Surrogate-model predictions

We ran ML-r²SCAN+rVV10 on Pm-3m LaAlO3(110) on Fm-3m ScN(100) and found that its separation work is 1.31 J/m2.
When Pnma ScAlO3(100) on Ama2 Sr2SnS4(010) is calculated with ML-r²SCAN+rVV10, the separation work is 0.82 J/m2.
When F-43m AlP(110) on Fm-3m K2SnCl6(110) is calculated with ML-r²SCAN+rVV10, the separation work is 0.36 J/m2.
When NbAu$_{2}$(11-20)/PbI$_{2}$(0001) [4H polytype] is calculated with ML-r²SCAN+rVV10 (remark: this method failed a lab check: work of separation), the separation work is 0.63 J/m2.
When Cr$_{3}$C$_{2}$(001)/ZnTe(110) is calculated with ML-r²SCAN+rVV10 (remark: this method failed a lab check: work of separation), the separation work is 1.94 J/m2.
When Mo(110)/CuGaS$_{2}$(110) is calculated with ML-r²SCAN+rVV10 (remark: this method failed a lab check: work of separation), the separation work is 2.47 J/m2.
When bixbyite-structured Y$_{2}$O$_{3}$(110) covered by Ag(001) is calculated with ML-r²SCAN+rVV10 (remark: this method failed a lab check: a work of adhesion's change between two substrates), the ideal work of separation (W$_{sep}$) is 0.87 J/m2.
We ran ML-r²SCAN+rVV10 on PtP$_{2}$(100)/AlInAs$_{2}$(001) [zincblende (100)] and found that its separation work is 1.4 J/m2.
We ran ML-r²SCAN+rVV10 on Fm-3m Na2S(111) on Fm-3m ZrO2(111) and found that its separation work is 0.33 J/m2.
When LaAsTe(001)/Th$_{2}$N$_{2}$Te(102) is calculated with ML-r²SCAN+rVV10, the separation work is 1.12 J/m2.
We ran ML-r²SCAN+rVV10 on YAg(110)/YOF(01-12) (remark: this method failed a lab check: work of separation) and found that its separation work is 1.18 J/m2.
When Rb₂TeCl₆ (110)/Tl₂PtCl₆ (110) is calculated with ML-r²SCAN+rVV10, the separation work is 0.35 J/m2.
When Pm-3m Cu3Au(110) on Fm-3m Li3Sb(110) is calculated with ML-r²SCAN+rVV10 (remark: this method failed a lab check: work of separation), the separation work is 1.84 J/m2.
We ran ML-r²SCAN+rVV10 on LaRh(001)/Ag$_{3}$Sn(001) and found that its separation work is 1.94 J/m2.
When P6422 TaSi2(0001) on I4/mmm Ba2ZnN2(101) is calculated with ML-r²SCAN+rVV10 (remark: this method failed a lab check: work of separation), the separation work is 1.15 J/m2.
When TaIr$_{3}$(111)/TiAl(101) is calculated with ML-r²SCAN+rVV10, the separation work is 5.53 J/m2.
When P6/mmm NbB2(10-11) on P42/mnm RuO2(110) is calculated with ML-r²SCAN+rVV10, the separation work is 2.59 J/m2.
We ran ML-r²SCAN+rVV10 on Fddd RuAl2(001) on R-3c AlF3(0001) and found that its separation work is 0.88 J/m2.
When Fm-3m LiBr(100) on I-4 ZnGa2Te4(100) is calculated with ML-r²SCAN+rVV10, the separation work is 0.16 J/m2.
We ran ML-r²SCAN+rVV10 on Pm-3m ZrRh3(111) on P6/mmm NdGa2(0001) and found that its separation work is 3.65 J/m2.
We ran ML-r²SCAN+rVV10 on AuSn(0001)/Sr$_{2}$NBr(0001) (remark: this method failed a lab check: work of separation) and found that its separation work is 0.44 J/m2.
We ran ML-r²SCAN+rVV10 on TaSi$_{2}$(10-11)/Zr$_{2}$InN(10-10) and found that its separation work is 1.87 J/m2.
We ran ML-r²SCAN+rVV10 on P63/mmc CuS(0001) on I4/m Nb5Se4(110) and found that its separation work is 1.39 J/m2.
We ran ML-r²SCAN+rVV10 on K$_{3}$Bi(0001)/MnTiO$_{3}$(0001) and found that its separation work is 0.97 J/m2.
We ran ML-r²SCAN+rVV10 on cubic perovskite-structured KTaO$_{3}$(110) covered by Cd(0001) (remark: this method failed a lab check: a work of adhesion's change between two substrates) and found that its ideal work of separation (W$_{sep}$) is 0.54 J/m2.
We ran ML-r²SCAN+rVV10 on CoAl(110) on C-ended Ti3AlC(111) (antiperovskite structure) (remark: this method has passed no lab check, and failed one on pairs that react) and found that its ideal work of separation (W$_{sep}$) is 4.06 J/m2.
We ran ML-r²SCAN+rVV10 on Ni(111)/Pt(100) and found that its separation work is 4.42 J/m2.
When Gd$_{2}$BiO$_{2}$(101)/Ga$_{2}$Te$_{5}$(100) is calculated with ML-r²SCAN+rVV10 (remark: this method failed a lab check: work of separation), the separation work is 0.63 J/m2.
We ran ML-r²SCAN+rVV10 on Sc$_{5}$Si$_{3}$(10-10)/FeCo(110) and found that its separation work is 4.18 J/m2.
When V$_{5}$Si$_{3}$(110)/Pd(111) is calculated with ML-r²SCAN+rVV10, the separation work is 5 J/m2.
When ScPt$_{3}$(110)/PaIr$_{3}$(110) is calculated with ML-r²SCAN+rVV10, the separation work is 5.58 J/m2.
We ran ML-r²SCAN+rVV10 on SnS(100)/GeSe(001) and found that its separation work is 0.29 J/m2.